Properties predicted by machine learning (not calculations)

Pm-3m ThTe(110) on Pnnm InS(010) / ML-r2SCAN+rVV10 with HSE06 band edges (remark: this method failed a lab check) / n-type Schottky barrier 0.64 eV
ordered CdBeTe1.9375Se0.0625 (C2) / ML-HSEsol / estimated band-gap energy 2.46 eV
FeNbO4 (C2/m), (20-1) surface / ML-r2SCAN+rVV10 / ionization energy 6.69 eV
KLiNpSe3 (Cmcm) / ML-r2SCAN+rVV10 / effective mass of holes 3.3 m_e